| crystal | symmetry | functional | plasma frequency [eV] |
|---|---|---|---|
| Mn2ZnCo8Ge3 | Cmmm | ML-r2SCAN | 4.25 |